A fitted model's guesses for materials that may not exist:

We ran ML-DFT (r2SCAN) on tetragonal LaBi2O4Cl (space group No. 123) and found that its static k value is 33.2.
We ran ML-r²SCAN and r²SCAN+rVV10 on Ba4Lu2Mg3S10 (space group Cm) and found that its static k value is 13.7.
We ran ML-r²SCAN+U and HSE06 on hexagonal CoFeO2 (space group No. 194) and found that its static k value is 15.1.
We ran ML-hybrid DFT (HSE06) on trigonal gadolinium aluminium garnet (space group No. 164) and found that its static k value is 12.7.
When Ti2Ni3Bi6Se2O20 (space group P-1) is calculated with ML-r²SCAN+U and HSE06, the static k value is 32.7.
We ran ML-r²SCAN and r²SCAN+rVV10 on Y2Sn3Te6 (space group C2/m) and found that its static k value is 73.
When monoclinic Na5AgO4 (space group No. 12) is calculated with ML-DFT (r2SCAN), the static k value is 7.2.
When MgGaAlSi10O24 (space group P-1) is calculated with ML-r²SCANh, the static k value is 4.30.
When hexagonal ScAl3N4 (space group No. 186) is calculated with ML-DFT (r2SCAN), the static k value is 9.8.
When tetragonal Ti2NiRuSb2 (space group No. 122) is calculated with ML-DFT (r2SCAN), the static k value is 30.2.
We ran ML-r²SCAN, with HSE06's ε∞ on tetragonal CaIn2Ni2O6 (space group No. 136) and found that its static k value is 12.5.
We ran ML-r²SCANh on tetragonal Ca4P2O (space group No. 139) and found that its static k value is 26.6.
When orthorhombic Ag4As5P5Pb (space group No. 64) is calculated with ML-DFT (r2SCAN), the static k value is 17.7.
We ran ML-r²SCAN and r²SCAN+rVV10 on triclinic MgGaBTe2Se2 (space group No. 1) and found that its static k value is 9.5.
We ran ML-DFT (r2SCAN) on monoclinic VBi3S3O14 (space group No. 15) and found that its static k value is 25.1.
We ran ML-r²SCAN+rVV10 on triclinic V2O2(O2) (space group No. 2) and found that its static k value is 18.3.
When HfCu3Si3Ni2O13 (space group P-1) is calculated with ML-r²SCAN+U+rVV10, with HSE06's ε∞, the static k value is 8.7.
We ran ML-DFT (r2SCAN) on rhombohedral Tl2LiAl3F12 (space group No. 166) and found that its static k value is 13.1.
We ran ML-HSEsol on InAu4I5 (space group C2221) and found that its static k value is 7.8.
We ran ML-DFT (r2SCAN) on triclinic Ba2Y2NbCdMoO11 (space group No. 2) and found that its static k value is 34.9.
When hexagonal Ca3SbN (space group No. 194) is calculated with ML-DFT (r2SCAN), the static k value is 23.7.
We ran ML-r²SCAN, with HSE06's ε∞ on orthorhombic Zn2VO4(OH) (space group No. 62) and found that its static k value is 11.0.
We ran ML-r²SCAN+rVV10 on tetragonal Sr4SBr6 (space group No. 137) and found that its static k value is 8.0.
When monoclinic Sr5SnRuO9 (space group No. 8) is calculated with ML-r²SCAN and HSE06, the static k value is 15.6.